# Predictions of a model fitted to DFT for possibly hypothetical materials (not first-principles results)

At the ML-r2SCAN+rVV10 with HSE06 band edges level, Pt3Sn (111) in contact with fluorite-structured ThO2 (111) shows an electron barrier of 3.14 eV.